These calculated values have been blurred a little, so none is exact

At the approximate HSE06 level, Y substituting for Al immediately neighbouring Zn substituting for Al in α-Al2O3 shows an energy gain upon Y_Al(0) + Zn_Al(0) → Y_Al–Zn_Al(0) of 0.5 eV.
At the approximate HSE06 level, a complex of Ge substituting for Si and interstitial H in diamond cubic Si in Fd-3m shows a neutral-state association energy of -0.38 eV.
At the approximate HSE06 level, rhenium at a tungsten site beside chlorine in place of one selenium atom in bulk 2H-WSe2 (remark: the donor level of Re_W is probably too deep) shows a Fermi-level-dependent binding energy at the conduction band's bottom of 0.79 eV.
At the approximate HSE06 level, C on As's site next to Zn on Ga's site in In0.5Ga0.5As, with In and Ga in alternate (001) planes (the real alloy is mostly random) shows a binding energy (attraction positive) for C_As(-1) + Zn_Ga(-1) → C_As–Zn_Ga(-2) of -0.63 eV.
According to approximate HSE06, the nearest-neighbour configuration of Fe substituting for Ga and a single As atom replacing N in wurtzite GaN has a neutral-state association energy of 0.07 eV.
At the approximate HSE06 level, the Ca_Al-Hf_Al pair in wurtzite AlN shows a binding energy (positive if they attract) (Ca_Al(-1) + Hf_Al(0) → Ca_Al–Hf_Al(-1)) of 0.23 eV.
According to approximate HSE06, a nearest-neighbor pair of Zn in place of one Ga atom and a N_O substitution in β-Ga2O3 has an energy gain upon N_O(0) + Zn_Ga(-1) → N_O–Zn_Ga(-1) of 0 eV.
According to approximate HSE06, a complex of a B_N substitution and beryllium on the boron site in h-BN in P63/mmc has a fixed-charge binding energy (q = -2) of -1.2 eV.
According to approximate HSE06, an extra, interstitial H atom beside Al on the Hf site in ferroelectric orthorhombic HfO2 has a charge-conserving binding energy for Al_Hf(-1) + H_i(-1) → Al_Hf–H_i(-2) of -0.56 eV.
At the approximate HSE06 level, Si on C's site next to Si on C's site in 4H-SiC shows a binding energy in the neutral charge state of 0.31 eV.
According to approximate HSE06, an Y atom occupying a Zr site paired with a missing O atom in HfZrO4 in Pc (an ordered alloy) has a binding energy (positive if they attract) (Y_Zr(-1) + v_O(+1) → Y_Zr–v_O(0)) of 0.58 eV.
According to approximate HSE06, a complex of a H atom at an interstitial site and a H interstitial in rutile GeO2 has a charge-neutral pair binding energy of -0.51 eV.
At the approximate HSE06 level, N substituting for O as a nearest neighbour of a single P atom replacing Si in HfSiO4 in I41/amd shows a binding energy (attraction positive) for N_O(0) + P_Si(+1) → N_O–P_Si(+1) of 0.05 eV.
At the approximate HSE06 level, a single F atom replacing O as a nearest neighbour of a vacancy left by a missing O atom in rhombohedral LaAlO3 in R-3c shows an energy released by the reaction F_O(+1) + v_O(+2) → F_O–v_O(+3) of -0.23 eV.
According to approximate HSE06, a single O interstitial immediately neighbouring one Mg atom in place of a host Si atom in β-Si3N4 in P63/m (remark: Mg_Si–O_i(+1) can rearrange into a lower defect; Mg_Si–O_i can rearrange into a lower defect) has a binding energy for Mg_Si(0) + O_i(+1) → Mg_Si–O_i(+1) of 1.41 eV.
At the approximate HSE06 level, the F-on-O substitution directly beside the F_O substitutional defect in α-quartz SiO2 shows a binding energy (positive if they attract) (F_O(-1) + F_O(+1) → F_O–F_O(0)) of 3.05 eV.